Crystal, Space group, System, Method, Formation energy E_f [eV]
BaNi2(AsO4)2, R-3, "neutral missing O atom, O-rich", ML-r2SCAN+U, 2.44